Estimates, from a fitted model

For each compound: ML-estimated resistivity [μΩ·cm]; ML-estimated thermal conductivity [W/mK]; ML-estimated modulus of elasticity [GPa]
CuEuOP, 340, 2.86, 111